Crystal, Theory, Interface energy [J/m²]
ZnS(110)–RuB2 interface, ML-r2SCAN meta-GGA, 1.73
CdTe(110)–TaRu interface, ML-r2SCAN meta-GGA, 0.71
"Si(111)–Rh3Se8 interface, with segregated Hf", ML-r2SCAN meta-GGA, 0.02
ScAu on Ge(001), ML-r2SCAN meta-GGA, 0.16